# ML estimates (not calculations)

Within ML-DFT (PBEsol), the (110) surface of Zr2IrN2 in I4/mmm is found to have an E_vac − EF of 3.42 eV. Within ML-DFT (PBEsol), the (210) surface of Nb3Ga in Pm-3n is found to have an E_vac − EF of 4.17 eV.